triclinic CuC$_{10}$N$_{4}$H$_{4}$S$_{4}$Cl$_{2}$ (space group P$\bar{1}$, triclinic)
functional: ML-r2SCAN+rVV10
remark: without LO-TO splitting
ω$_{max}$(Γ): 3120 cm⁻¹